Approximate values: calculated results with some random noise added.

If you need the E$_{m}$ in the (0 0 1) plane for interstitial vanadium diffusion in hexagonal La$_{2}$O$_{3}$ (charge state +2, unpaired electrons: 3) (remark: The lowest form's or the saddle's largest moves, in the smaller cell and then in HSE06, add up to over 0.8 Å, so HSE06's value is less sure), approximate HSE gives 1.93 eV.
With approximate r²SCAN, the E$_{m}$ in the (0 0 1) plane for N migration by the vacancy mechanism in WSe2 (P63/mmc, bulk 2H, on Se's site, paired with a vacancy of Se, charge -1) is about 2.38 eV.
For Ti migration by the interstitial mechanism in WSe2 (P63/mmc, bulk 2H, charge +1, unpaired electrons: 3), approximate HSE gives the E$_{m}$ in the (0 0 1) plane as 0.92 eV.
The migration barrier E$_{m}$ in the [0 0 1] direction that approximate r²SCAN assigns to Ti migration by the interstitial mechanism in SnO2 (P42/mnm, rutile, charge +4) (remark: The lowest form's or the saddle's largest moves, in the smaller cell and then in HSE06, add up to over 0.8 Å, so HSE06's value is less sure) is about 0.14 eV.
Applied to ruthenium-vacancy-assisted migration of ruthenium-site niobium in Ru, approximate r²SCAN gives the three-dimensional migration energy as 2.54 eV.
Next is silicon-vacancy-assisted migration of silicon-site germanium in 4H-SiC (charge state 0, unpaired electrons: 2), where approximate HSE puts the barrier to migration along, but not necessarily only along, [2 1 0] at 5.27 eV.
At the approximate HSE level, the three-dimensional migration energy for Cu migration by the interstitial mechanism in GaAs (F-43m, zinc-blende, charge +1) is about 0.08 eV.
Density functional theory with approximate HSE puts the three-dimensional migration energy for He migration by the interstitial mechanism in Y2O3 (Ia-3, bixbyite, charge 0) at about 1.22 eV.
Q: What is the approximate r²SCAN three-dimensional migration energy for silicon-vacancy-assisted migration of silicon-site aluminum in Si (charge state -1) (remark: In r2SCAN, at the lowest form, the triplet lies only +0.06 eV from the closed shell before it relaxes, and it has a path only in the smaller cell)? A: about 1.6 eV.
With the approximate HSE functional, the E$_{m}$ in the (0 0 1) plane for Sn migration by the interstitial mechanism in InGaAs2 (P-4m2, ordered zinc-blende, charge +2) (remark: In r2SCAN a form with the displaced host atom further from the guest, or the host further rearranged, lies up to 0.1 eV below the lowest compact form) works out to about 1.48 eV.
For $\mathrm{Mn_{i}}$ diffusion in Si (charge state 0, unpaired electrons: 3) (remark: The lowest form's or the saddle's largest moves, in the smaller cell and then in HSE06, add up to over 0.8 Å, so HSE06's value is less sure), the three-dimensional migration energy at the approximate HSE level of theory is 0.9 eV.
Using approximate r²SCAN, we find that the three-dimensional migration energy for oxygen-vacancy-assisted migration of oxygen-site nitrogen in corundum Al$_{2}$O$_{3}$ (charge state +1) is 2.6 eV.
The approximate r²SCAN number for the E$_{m}$ in the (0 0 1) plane of $\mathrm{Cr_{i}}$ diffusion in aluminum nitride (AlN) (charge state +3, unpaired electrons: 3) is about 2.5 eV.
Note that the approximate r²SCAN E$_{m}$ in the (0 0 1) plane for $\mathrm{Sb_{i}}$ diffusion in rhombohedral YOF (charge state -1) (remark: In r2SCAN the search met a form with two or more host atoms on other elements' sites, 1.8 eV under the path's top) is about 1.9 eV.
Question: For Al migration by the interstitial mechanism in SiC (F-43m, 3C, charge +3), what is the three-dimensional migration energy in approximate r²SCAN? Answer: 3.36 eV.
The approximate r²SCAN functional places the three-dimensional migration energy for $\mathrm{Co_{i}}$ diffusion in zinc-blende ZnS (charge state +2, unpaired electrons: 3) at about 0.62 eV.
We consider Si migration by the vacancy mechanism in Rh (Fm-3m, fcc, on Rh's site, paired with a vacancy of Rh), for which the approximate r²SCAN three-dimensional migration energy is 1.2 eV.
Evaluating the migration barrier E$_{m}$ in the [1 0 0] direction for $\mathrm{B_{i}}$ diffusion in ordered ferroelectric Hf$_{0.5}$Zr$_{0.5}$O$_{2}$ (charge state +3) with approximate HSE gives about 0.3 eV.
